# Neural-network predictions for possibly hypothetical materials (not first-principles results)

ML-HSE06 run on K2Se2 (Immm, #71) finished: predicted bandgap energy = 1.89 eV
ML-HSE06 run on Zn2Na4Cs2O5 (C2/m, #12) finished: predicted bandgap energy = 3.22 eV
an ML model of an optimally tuned hybrid with spin-orbit coupling run on SP2 (P43212) finished: predicted bandgap energy = 2.67 eV
ML-HSE06 run on AlCoCuSeCl11 (Cmc21) finished: predicted bandgap energy = 2.18 eV
ML-HSE06 run on C11H20AuClN4O (P-1) finished: predicted bandgap energy = 4.73 eV
ML-HSE06 run on CsAsIF3 (C2/m, #12) finished: predicted bandgap energy = 4.34 eV
ML-HSE06 run on PdGeO4 (I-4m2, #119) finished: predicted bandgap energy = 2.28 eV
ML-HSE06 run on Al11Si3AgO21 (P1) finished: predicted bandgap energy = 2.84 eV
ML-HSE06 run on V3AgO8 (P2_1/m, #11) finished: predicted bandgap energy = 1.96 eV
ML-HSE06 run on Na2TlTe2PO10 (P21/c) finished: predicted bandgap energy = 3.49 eV
ML-HSE06 run on KLiAl2Ag2Te6 (Pmc21) finished: predicted bandgap energy = 1.04 eV
ML-HSE06 run on C14O32N6 (P-1, #2) finished: predicted bandgap energy = 2.23 eV
ML-HSE06 run on Lu3V2GaO11 (Cm) finished: predicted bandgap energy = 4.40 eV
ML-HSE06 run on Mg3SrCs4F12 (R-3m, #166) finished: predicted bandgap energy = 8.99 eV
ML-HSE06 run on Nb3H2F5 (P-1, #2) finished: predicted bandgap energy = 1.31 eV
ML-HSE06 run on Mg2KRb2F7 (I4/mmm, #139) finished: predicted bandgap energy = 8.87 eV
ML-HSE06 run on FeMnGe2O6 (C2, #5) finished: predicted bandgap energy = 2.22 eV
ML-HSE06 run on MoCrAs4 (Cm) finished: predicted bandgap energy = 0.00 eV
ML-HSE06 run on KCs4P2 (R-3m, #166) finished: predicted bandgap energy = 0.00 eV
ML-G0W0 with spin-orbit coupling run on Sn3TiO6 (R-3, #148) finished: predicted bandgap energy = 2.53 eV
ML-G0W0 with spin-orbit coupling run on RaB2O4 (C2/m, #12) finished: predicted bandgap energy = 7.54 eV
ML-HSE06 run on LiH2PO4 (P21/c) finished: predicted bandgap energy = 7.85 eV
ML-HSE06 run on Ba2ZnTe2F2 (P-4m2) finished: predicted bandgap energy = 2.38 eV
ML-HSE06 run on LuScCdO4 (Imma, #74) finished: predicted bandgap energy = 4.26 eV
ML-HSE06 run on K4Li2Ge6Te9 (Pbam) finished: predicted bandgap energy = 1.35 eV
ML-HSE06 run on NbXeF7 (P-1, #2) finished: predicted bandgap energy = 5.02 eV
ML-HSE06 run on Ta2PbGa4Te (I-42m, #121) finished: predicted bandgap energy = 0.00 eV
ML-HSE06 run on InCsAs (C2/m, #12) finished: predicted bandgap energy = 0.84 eV
ML-HSE06 run on Hg3BaF8 (Pm-3m, #221) finished: predicted bandgap energy = 3.47 eV
ML-HSE06 run on CaSr2F7 (C2/m) finished: predicted bandgap energy = 2.35 eV
ML-HSE06 run on Ba3PdSb2 (Pnma) finished: predicted bandgap energy = 0.61 eV
ML-HSE06 run on MgFe3Cr8O16 (P-1) finished: predicted bandgap energy = 2.76 eV